Machine-learning estimates for materials that may not exist

1. TiCd3CaO8 (C2/m, monoclinic): ML-r2SCAN+U hole density-of-states effective mass 4.9 m_e
2. PbOS (P21/m, monoclinic): ML-r2SCAN+rVV10 energy of cohesion 3.86 eV/atom